According to ML-r2SCAN meta-GGA, the (10-11) surface of Ba2Ni2Cu (P-3m1) has an electron work function of 2.37 eV.
According to ML-r2SCAN+rVV10 with HSE06 band edges, the I$\bar{4}$2m Ag$_2$ZnSnS$_4$ (001)/I4$_1$/amd TiO$_2$ (112) interface, coincidence cell 2 has a valence band offset (Ag$_2$ZnSnS$_4$ relative to TiO$_2$) of 3.01 eV.
According to ML-r2SCAN+rVV10 with HSE06 band edges, the Fm$\bar{3}$m SrS (100)/I4mm Pb$_2$ZrTiO$_6$ (110) [perovskite (100)] interface has a valence band offset (SrS relative to Pb$_2$ZrTiO$_6$) of 0.78 eV.
According to ML-r2SCAN meta-GGA, Ba$_3$Mo$_2$O$_7$ (I4/mmm) has a m$_h$* of 2.27 m_e.